{"compound": "hexagonal InSiTeSb", "space_group": "P6_3mc", "method": "ML-r²SCAN+rVV10", "bulk modulus [GPa]": 29}